Surrogate-model predictions for materials that may not exist (not first-principles results)

ML-HSE predicts that Sr3In2P4 (strontium indium phosphide) (Pnnm, #58) has an estimated energy gap of 1.30 eV.
ML-HSE gives GdPuCl6 (gadolinium plutonium chloride) (P43212, #96) an estimated energy gap of 3.49 eV.
ML-r²SCAN gives Sn3Ni on amorphous ZrO2 with 4.5 O/nm² between them (remark: a learned potential made the glass) an ideal work of separation with unrelaxed surfaces of 2.28 J m⁻².
ML-HSEsol gives K4Ce3O7(O2) (Cm, #8) a formation energy from the elements of -2.59 eV per atom.